Surrogate-model predictions

bulk 2H-MoS2, single As atom replacing Mo and Hf on the Mo sublattice side by side by ML-predicted HSE06 (remark: shallow levels aren't counted) => charge transition level (-2/-3) below the conduction band minimum 0.21 eV
α-Al2O3, nearest-neighbor pair of Y in place of one Al atom and an As atom occupying an O site by ML-HSE06 (remark: shallow levels aren't counted) => ε(+4/+3) above the valence band maximum 0.76 eV
β-Ga2O3, nearest-neighbour pair of an interstitial K atom and an interstitial H atom by ML-predicted HSE06 => binding energy (positive if they attract) (Fermi level at the conduction band's bottom) -0.05 eV
4H-SiC, Pd_C substitutional defect with a single Mn atom replacing Si as its nearest neighbour by ML-predicted HSE06 => pair binding energy for a Fermi level at the conduction band's bottom 0.27 eV
Si [Fd-3m], substitutional In on the Si sublattice diffusing with a Si vacancy in charge state -2, diamond-cubic by ML-r2SCAN => migration barrier 2.02 eV
monoclinic HfO2, La in place of one Hf atom beside a F atom occupying an O site by surrogate HSE06 => pair binding energy at total charge +2 0.18 eV
cubic InP [F-43m], Ni_i interstitial beside a vacant phosphorus site by surrogate HSE06 (remark: shallow levels aren't counted) => ε(0/-1) referenced to the valence band edge 1.03 eV
CdTe [F-43m], Pt migration by the interstitial mechanism, zinc-blende, charge +1 by estimated r2SCAN => long-range migration barrier 0.48 eV
A-La2O3, K_i defect as a nearest neighbour of an extra O atom between lattice sites by surrogate HSE06 => binding energy (positive if they attract) (K_i(+1) + O_i(-2) → K_i–O_i(-1)) 0.71 eV
diamond-cubic Ge [Fd-3m], As_Ge-Zn_Ge pair by ML-estimated HSE06 => pair binding energy at total charge -1 0.87 eV
wurtzite GaN, nearest-neighbour pair of interstitial Li and the Co interstitial by surrogate HSE06 => binding energy (positive if they attract) (between neutral defects) -0.18 eV
cubic Y2O3 [Ia-3], one Sc atom in place of a host Y atom adjacent to substitutional Cl on the O site by ML-estimated HSE06 (remark: shallow levels aren't counted) => ε(+1/0) referenced to the valence band edge 4.91 eV
2H-WSe2, complex of Fe occupying one W site and the V_Se defect at nearest-neighbour separation by ML-HSE06 (remark: shallow levels aren't counted) => 0/-1 level relative to the VBM 0.95 eV
bulk 2H-WS2, Be on W's site next to interstitial H by ML-HSE06 => binding energy of the pair in charge state -1 1.99 eV
BN [F-43m], interstitial Li beside Mg on the B site by surrogate HSE06 => fixed-charge binding energy for Mg_B(0) + Li_i(+1) → Mg_B–Li_i(+1) 1.04 eV
zircon, ZrSiO4, first-neighbour pair formed by C at an interstitial site and the In-on-Zr substitution by ML-predicted HSE06 (remark: shallow levels aren't counted) => -2/-3 thermodynamic level (from VBM) 5.21 eV
cubic gallium phosphide [No. 216], interstitial vanadium diffusion, zinc-blende, q = +1 by ML-HSE => migration barrier 1.06 eV
β-Si3N4, single Na atom replacing Si paired with the Ti-on-Si substitution at nearest-neighbour distance by ML-predicted HSE06 => pair binding energy at total charge 0 0.52 eV
alpha-quartz SiO2 [P3221], K at a site normally held by Si directly beside C occupying one Si site by surrogate HSE06 => complex binding energy with E_F at the valence band's top 1.55 eV
tetragonal SrTiO3 [I4/mcm], one Li atom in an interstitial position as a nearest neighbour of an empty Sr lattice site by surrogate HSE06 => fixed-charge binding energy for v_Sr(-2) + Li_i(+1) → v_Sr–Li_i(-1) 0.81 eV
wurtzite AlN, P_Al-N_i pair by estimated HSE06 (remark: shallow levels aren't counted) => +2/+1 level, VBM-referenced 0.88 eV
fluorite CaF2, +5 state of Ta atom at an interstitial site by surrogate r2SCAN => activation energy for migration 3.34 eV
monoclinic ZrO2, interstitial Li atom and the Y_Zr substitutional defect on neighbouring sites by ML-estimated HSE06 => binding energy (positive if they attract) (between neutral defects) 4.88 eV
wurtzite BeO [P63mc], C on O's site next to interstitial H by surrogate HSE06 => Fermi-level-dependent binding energy at the conduction band's bottom -0.8 eV